Estimates, from a fitted model

Columns: ML-estimated fundamental band gap [eV]; ML-estimated thermal conductivity [W/(cm K)]; ML-estimated ε_0; ML-estimated Debye temperature Θ_D [K]; ML-estimated Hill shear modulus [GPa]
InSb₀.₂₃As₀.₇₇ 0.21, 0.080, 16, 234, 26.9
magnesium zinc telluride (Mg₀.₉Zn₀.₁Te) 3.25, 0.0365, 7.8, 200, 13.1
potassium rubidium iridium selenide (K₃.₂Rb₀.₈Ir₃Se₁₄) 1.39, 0.0128, 10, 178, 14.5
Ge₄Te₂.₀₄O₀.₉₆Se 0.79, 0.0082, 29, 184, 13.3
Cs₃Bi₀.₀₆Sb₁.₉₄Cl₉ 2.90, 0.00375, 12, 151, 7.4
Zn0.0518Hg0.9482Te 0.13, 0.0117, 20, 140, 14.7
CaPNO₂ 5.80, 0.0395, 10, 553, 53
Sr₂NdNbCu₂Te₈ 0.52, 0.0058, 19, 176, 19.1
strontium barium oxide (Sr₀.₉₄Ba₀.₀₆O) 5.45, 0.0442, 15, 408, 55
Hg0.933Ba2Cu0.25Sr0.75O4.16 2.06, 0.0115, 17, 250, 31.1
barium indium silver telluride (Ba₄InAgTe₆) 1.59, 0.0059, 14, 171, 18.0
Tb0.16Yb1.84EuO4 3.72, 0.0280, 18, 359, 62
BZnPO 2.55, 0.125, 10, 539, 76
Ti₃CuH₄O₅ 1.34, 0.0341, 14, 567, 58
molybdenum lead oxide (Mo₂PbO₆) 1.74, 0.0452, 30, 318, 43.0
zinc iron silver oxide (Zn₃Fe₃AgO₉) 1.63, 0.0429, 17, 454, 56
Sn0.9Pb0.1I2 2.24, 0.0051, 29, 114, 8.0
CaSr5S6 4.11, 0.051, 10, 332, 35.8
silver bismuth sulfide (Ag₃BiS₃) 1.57, 0.00284, 31, 134, 9.1
cobalt manganese chromium oxide (Co₀.₆₄Mn₀.₃₆Cr₂O₄) 2.63, 0.067, 11, 568, 76
Cu₆PS₄.₇₅O₀.₂₅Cl [F-43m] 2.22, 0.0081, 10, 278, 24.9
NaCrSn0.5Pt0.5O4 [Pnma] 1.86, 0.0297, 12, 477, 72
NaP(HO)2 5.84, 0.0199, 5.1, 343, 12.0
SrMg₂Bi₂ intermetallic 0.44, 0.0382, 16, 225, 24.6
indium silver copper sulfide (InAg₀.₀₅Cu₀.₉₅S₂) 1.47, 0.0419, 11, 269, 25.1
Fe₂P₂SO₁₁ 2.63, 0.0456, 9, 505, 45.0
Be₀.₃Ga₀.₄₅P₀.₇S₀.₅₅ 1.88, 0.062, 12, 404, 43.2
O₁₅Sn₂Sr₆V₂ 2.84, 0.0167, 17, 435, 56
B₀.₉₅Ga₀.₀₅As₀.₅₅₆Sb₀.₄₄₄ 1.50, 0.97, 11, 525, 97
strontium scandium tungsten oxide (Sr₂ScWO₆) 1.04, 0.0344, 23, 476, 74
KPrP₂Se₆ 2.18, 0.0077, 12, 178, 13.1
strontium magnesium phosphide (SrMg₂P₂) 2.09, 0.069, 13, 424, 42.2